compound, symmetry, system, method, remark, result
BaPt₅, "P6/mmm, #191", "single Ba ↔ Pt site swap, charge: 0", ML-DFT-r2SCAN, -, formation energy of a close antisite pair 5.5 eV
MnZn₃, "P6₃/mmc, #194", -, ML-DFT-r2SCAN, -, electrical resistivity at 300 K 17 μΩ-cm
MgIn₂S₄ (magnesium indium sulfide), "I-42m, #121", -, ML-r2SCAN+rVV10, -, valence-band hole effective mass 1.3 m_0
monolayer MoTe₂ supported on Mo(111), -, -, ML-r2SCAN+rVV10 with HSE06 band edges, this method failed a lab check, electron injection barrier 0.6 eV
Ru₂WCu, "P4/mmm, #123", -, ML-DFT-r2SCAN, -, modulus of elasticity in shear 127 GPa
Rh(001) on LiNbO3(11−20) (lithium niobate structure), -, -, ML-r2SCAN+rVV10 with HSE06 band edges, -, electron injection barrier 1.4 eV
amorphous Si84B16 oxynitride with 50% N, -, -, ML-r2SCAN with HSE06's shift, a learned potential made the glass; this method failed a lab check, predicted optical band gap (Tauc) 5.0 eV
Mn3Cr2, Cmcm, -, ML-DFT-r2SCAN, without LO-TO splitting, highest optical phonon frequency at Γ 275 cm-1
As₂S₃ (arsenic trisulfide), "P2₁/c, #14", "O_As defect, defect formation energy minimized over growth conditions", ML-r2SCAN+rVV10 with HSE06 band edges, further charges may be stable, defect formation enthalpy with the Fermi energy at midgap 1.6 eV
Ge₂₁Sb₅₆Te₂₃ glass, -, -, ML-r2SCAN+rVV10, a learned potential made the glass, Young's modulus 32 GPa
LaIrF, "P4/nmm, #129", -, ML-r2SCAN+rVV10, -, predicted E_g 0.0 eV
P63/mmc Ti3Al(0001) on Imma BaAg2(011), -, -, ML-r2SCAN+rVV10, this method failed a lab check, work of separation per unit area 1.9 J/m²
BL Ti₂AsTe₂, -, -, ML-r2SCAN+rVV10, this method failed a lab check, separation energy per unit area 0.37 J/m²
non-crystalline Co₈₃Fe₁₁Zr₆, -, -, ML-DFT-r2SCAN, a learned potential made the glass; the modulus is about 15% above a fully relaxed glass's, Young's modulus 153 GPa
Y₂TiAl₃, "R-3m, #166", -, ML-DFT-r2SCAN, -, modulus of elasticity in shear 62 GPa
Cd13O10F6, C2, -, ML-DFT-r2SCAN, -, bulk elastic modulus 115 GPa
"LaAlₓIn₁₋ₓO₃ (x = 0.25)–CaHfO₃ heterointerface, (001) orientation, at the in-plane lattice constant of K₀.₅Ag₀.₅NbO₃", -, -, an ML model of a dielectric-dependent hybrid with spin–orbit coupling, this method failed a lab check, electron barrier from LaAl₀.₂₅In₀.₇₅O₃ into CaHfO₃ 0.7 eV
amorphous Ca₀.₆Sc₀.₄O₁.₂ in contact with monolayer MoTe₂, -, -, ML-r2SCAN with hybrid band edges, a learned potential made the glass; this method failed a lab check, electron barrier from MoTe₂ into Ca₀.₆Sc₀.₄O₁.₂ 2.9 eV
Hg7Ge5F18, C2/m, -, ML-DFT-r2SCAN, -, bulk elastic modulus 21 GPa
BaZn₄Si₁₂, "Im-3, #204", "neutral V_Si defect, at the Si-rich extreme", ML-DFT-r2SCAN, -, formation energy 1.6 eV
amorphous Sb43Al38Ta19 oxide, -, -, ML-DFT-r2SCAN, a learned potential made the glass, form. energy -2.5 eV/atom
Si₀.₈₇Mg₀.₁₃O₁.₆₂₈N₀.₁₆₁ glass, -, -, an ML model of a learned potential, -, density ρ 2.4 g cm⁻³
non-crystalline Co₇₁W₂₀P₉, -, -, ML-r2SCAN+rVV10, a learned potential made the glass, energy of formation from the elements 0.1 eV/atom
Ni(O) alloy at 650 K, -, -, ML-DFT-r2SCAN, -, Gibbs free energy of grain boundary segregation -1.3 eV
Y₂ZnSe₄ spinel, -, "neutral V_Zn defect, at the Zn-rich extreme", ML-r2SCAN+rVV10, -, formation energy 3.4 eV
NaLaPdO₃, "C2/m, #12", (001) surface, ML-DFT-r2SCAN, -, surface energy per unit area 0.6 J/m²
FeMoF₆, "Imma, #74", -, ML-r2SCAN+U, -, modulus of elasticity in shear 28 GPa
"In₀.₇₅Ga₀.₂₅As₀.₃₁₂₅P₀.₆₈₇₅–CdS₁₋ₓTeₓ (x = 0.3125) heterointerface, (110) orientation, at the in-plane lattice constant of InP", -, -, ML-HSE06 with spin–orbit coupling, this method failed a lab check, electron barrier from In₀.₇₅Ga₀.₂₅As₀.₃₁₂₅P₀.₆₈₇₅ into CdS₀.₆₈₇₅Te₀.₃₁₂₅ 0.0 eV
KAu₈Ga₁₄, "I4/mmm, #139", (101) surface, ML-r2SCAN+rVV10, -, surface energy per unit area 0.9 J/m²
FeCo₄Pd₈, "C2/m, #12", (311) surface, ML-DFT-r2SCAN, -, ΔE_CO* (r2SCAN) -1.6 eV
RbCuGaF6, C2, -, ML-DFT-r2SCAN, -, valence-band hole effective mass 39 m_0
SrCeN₂(10-14) covered by Au(111), -, -, ML-r2SCAN+rVV10 with HSE06 band edges, this method failed a lab check, electron injection barrier 1.0 eV